lead uranate (Pbcm), point defect Na_Pb, in the growth environment that most promotes this defect
functional: ML-r2SCAN with HSE06 band edges
remark: further charges may be stable
formation energy with the Fermi level at midgap: 0.19 eV

ZnGeAsP (Cc), point defect As_P, in the growth environment that most promotes this defect
functional: ML-r2SCAN with HSE06 band edges
remark: further charges may be stable
formation energy with the Fermi level at midgap: -0.01 eV

barium molybdate (I41/a), point defect Ba_i, in the growth environment that most promotes this defect
functional: ML-r2SCAN with HSE06 band edges
remark: further charges may be stable
formation energy with the Fermi level at midgap: 2.19 eV

MgGeN2 (I-42d), interstitial H, in the growth that favours it most
functional: ML-r2SCAN with HSE06 band edges
remark: further charges may be stable
formation energy with the Fermi level at midgap: 1.31 eV

Rb17Hf7GaSe24 (P21/m), Rh on Hf's site, in the growth that favours it most
functional: ML-r2SCAN+rVV10 with HSE06 band edges
remark: further charges may be stable
formation energy with the Fermi level at midgap: 1.30 eV

magnesium cadmium zinc selenide Mg2CdZnSe4 (I-42m), point defect Co_Cd, in the growth environment that most promotes this defect
functional: ML-r2SCAN+rVV10 with HSE06 band edges
remark: further charges may be stable
formation energy with the Fermi level at midgap: 0.25 eV

Ca2OHI (Pnma), point defect V_H, in the growth environment that most promotes this defect
functional: ML-r2SCAN with HSE06 band edges
remark: further charges may be stable
formation energy with the Fermi level at midgap: -0.01 eV

Sn2Be2AsP3 (C2), point defect H_i
functional: an ML model of the study of a defect (r2SCAN, against HSE06's band edges)
remark: further charges may be stable
formation energy of the defect with the Fermi level at mid-gap, under growth conditions that favour it: 1.79 eV

BaSrNa2Te2F2 (P4mm), Te vacancy, in the growth that favours it most
functional: ML-r2SCAN with HSE06 band edges
remark: further charges may be stable
formation energy with the Fermi level at midgap: 0.23 eV

magnesium zirconium oxide Mg6ZrO8 (Fm-3m), point defect V_O, in the growth environment that most promotes this defect
functional: ML-r2SCAN with HSE06 band edges
remark: further charges may be stable
formation energy with the Fermi level at midgap: 0.68 eV

praseodymium zirconium tin sulfide Pr6Zr2Sn5S21 (I41/amd), point defect Li_i, in the growth environment that most promotes this defect
functional: ML-r2SCAN with HSE06 band edges
remark: further charges may be stable
formation energy with the Fermi level at midgap: 0.24 eV

potassium copper titanium sulfide KCuTiS3 (Pnma), point defect Cu_Ti, in the growth environment that most promotes this defect
functional: ML-r2SCAN with HSE06 band edges
remark: further charges may be stable
formation energy with the Fermi level at midgap: 0.88 eV

calcium titanium oxide CaTi5O11 (P21/c), point defect Al_Ti
functional: an ML model of the study of a defect (r2SCAN, against HSE06's band edges)
remark: further charges may be stable
formation energy of the defect with the Fermi level at mid-gap, under growth conditions that favour it: 0.56 eV

Ge (Fd-3m), P on Ge's site, in the growth that favours it most
functional: ML-r2SCAN with HSE06 band edges
remark: further charges may be stable
formation energy with the Fermi level at midgap: 0.41 eV

K2GeF6 (P-3m1), interstitial H, in the growth that favours it most
functional: ML-r2SCAN with HSE06 band edges
remark: further charges may be stable
formation energy with the Fermi level at midgap: 0.87 eV

AlZn2O2N (Cmc21), interstitial vanadium
functional: an ML model of the study of a defect (r2SCAN, against HSE06's band edges)
remark: further charges may be stable
formation energy of the defect with the Fermi level at mid-gap, under growth conditions that favour it: 3.16 eV

calcium copper telluride Ca2Cu2Te3 (C2/m), point defect V_Te, in the growth environment that most promotes this defect
functional: ML-r2SCAN with HSE06 band edges
remark: further charges may be stable
formation energy with the Fermi level at midgap: 2.99 eV

strontium nickel oxide SrNiO2 (Cmcm), point defect La_Sr, in the growth environment that most promotes this defect
functional: ML-r2SCAN with HSE06 band edges
remark: further charges may be stable
formation energy with the Fermi level at midgap: 0.77 eV

ZnBeGe2As4 (I-4), point defect C_As, in the growth environment that most promotes this defect
functional: ML-r2SCAN with HSE06 band edges
remark: further charges may be stable
formation energy with the Fermi level at midgap: 1.98 eV

CdCu2GeTe2Se2 (C2), point defect F_Te, in the growth environment that most promotes this defect
functional: ML-r2SCAN+rVV10 with HSE06 band edges
remark: further charges may be stable
formation energy with the Fermi level at midgap: 1.49 eV

Bi2O2Te (I4/mmm), F on O's site
functional: an ML model of the study of a defect (r2SCAN, against HSE06's band edges)
remark: further charges may be stable
formation energy of the defect with the Fermi level at mid-gap, under growth conditions that favour it: 0.13 eV

Ti4Sr2O9F2 (C2/m), point defect O_i, in the growth environment that most promotes this defect
functional: ML-r2SCAN with HSE06 band edges
remark: further charges may be stable
formation energy with the Fermi level at midgap: 2.05 eV

TiGe4Te5 (Cm), point defect Sm_Ti, in the growth environment that most promotes this defect
functional: ML-r2SCAN+rVV10 with HSE06 band edges
remark: further charges may be stable
formation energy with the Fermi level at midgap: 1.31 eV

calcium magnesium indium sulfide CaMgIn4S8 (R3m), point defect H_i
functional: an ML model of the study of a defect (r2SCAN+rVV10, against HSE06's band edges)
remark: further charges may be stable
formation energy of the defect with the Fermi level at mid-gap, under growth conditions that favour it: 0.32 eV

MgLi2SnSeS3 (P1), Li vacancy, in the growth that favours it most
functional: ML-r2SCAN+rVV10 with HSE06 band edges
remark: further charges may be stable
formation energy with the Fermi level at midgap: 0.94 eV

rutile palladium dioxide, point defect V_O, in the growth environment that most promotes this defect
functional: ML-r2SCAN with HSE06 band edges
remark: further charges may be stable
formation energy with the Fermi level at midgap: 1.21 eV

aluminum monoselenide (R3m), point defect As_Se, in the growth environment that most promotes this defect
functional: ML-r2SCAN+rVV10 with HSE06 band edges
remark: further charges may be stable
formation energy with the Fermi level at midgap: 0.65 eV

potassium tetrathionate (Cc), point defect H_i, in the growth environment that most promotes this defect
functional: ML-r2SCAN with HSE06 band edges
remark: further charges may be stable
formation energy with the Fermi level at midgap: 1.38 eV

tellurium trioxide (Pbcn), point defect Ta_Te, in the growth environment that most promotes this defect
functional: ML-r2SCAN with HSE06 band edges
remark: further charges may be stable
formation energy with the Fermi level at midgap: 1.75 eV

AgSbSe (Pnma), point defect F_i
functional: an ML model of the study of a defect (r2SCAN+rVV10, against HSE06's band edges)
remark: further charges may be stable
formation energy of the defect with the Fermi level at mid-gap, under growth conditions that favour it: 0.65 eV

CaSn2P2 (P63/mmc), P vacancy, in the growth that favours it most
functional: ML-r2SCAN with HSE06 band edges
remark: further charges may be stable
formation energy with the Fermi level at midgap: 1.53 eV

yttrium gallium telluride Y3GaTe6 (Cmc21), point defect V_Ga, in the growth environment that most promotes this defect
functional: ML-r2SCAN with HSE06 band edges
remark: further charges may be stable
formation energy with the Fermi level at midgap: 1.14 eV